Surrogate-model predictions

[ML-estimated r2SCAN+rVV10] P63/mcm Hf5Si3(10-10) on Cmcm CrB(111): interface separation energy = 4.3 J m-2
[ML-estimated r2SCAN+rVV10] I-42d CuInSe2(110) on R-3m SrCN2(01-12): interface separation energy = 0.8 J m-2
[ML-estimated r2SCAN+rVV10] YGe (111) on BaPd (010): interface separation energy = 1 J m-2
[ML-estimated r2SCAN+rVV10] Pm-3n Mo3Ga(110) on R-3m CsICl2(01-12) (remark: this method failed a lab check: work of separation): interface separation energy = 2.4 J m-2
[ML-estimated r2SCAN+rVV10] V₃B₂ (100) on bcc W (100): interface separation energy = 6 J m-2
[ML-estimated r2SCAN+rVV10] Im-3m K(110) on C2/m NbSb2(20-1): interface separation energy = 1.1 J m-2
[ML-estimated r2SCAN+rVV10] LuMg (111) on Li₂S (111) (remark: this method failed a lab check: work of separation): interface separation energy = 1 J m-2
[ML-estimated r2SCAN+rVV10] V₅Si₃ (110) on Nb₄O₅ (100): interface separation energy = 4.1 J m-2
[ML-estimated r2SCAN+rVV10] ScGe₂ (010) on CrB₄ (101): interface separation energy = 3.1 J m-2
[ML-estimated r2SCAN+rVV10] NdS (100) on Bi₂In₄S₉ (001) (remark: this method failed a lab check: work of separation): interface separation energy = 1.3 J m-2
[ML-estimated r2SCAN+rVV10] Nb₃Sn (100) on NbSb₂ (201̄): interface separation energy = 2.6 J m-2
[ML-estimated r2SCAN+rVV10] Pa-3 PdAs2(100) on F-43m InP(100) (remark: this method failed a lab check: work of separation): interface separation energy = 1.5 J m-2